Estimated by a model fitted to DFT

According to ML-r2SCAN+rVV10, the ruthenium(0001)/rock-salt niobium nitride (100) interface has a work of separation of 3.6 J/m². According to ML-r2SCAN+rVV10, the hexagonal niobium nitride (10-12)/scandium monoselenide (100) interface has a work of separation of 2.7 J/m².